A fitted model's guesses.

Q: What does an ML model of a dielectric-dependent hybrid + spin-orbit coupling give for the interface of β-(InxGa1−x)2O3 (x = 0.125) with β-AlxIn1−xGaO3 (x = 0.5), pseudomorphic on β-Al0.25In0.25Ga1.5O3(−201) (remark: this method failed a lab check)?
A: The valence band offset (β-In0.25Ga1.75O3 relative to β-Al0.5In0.5GaO3) is -0.3 eV.